Q: What does ML-r²SCAN+rVV10 give for Te26H26Br2O3S in P1?
A: The mh is 2.52 m_e.

Q: What does ML-r2SCAN meta-GGA give for a (100)-oriented WTl2O4 surface in Pnma?
A: The VBM depth below vacuum is 6.05 eV.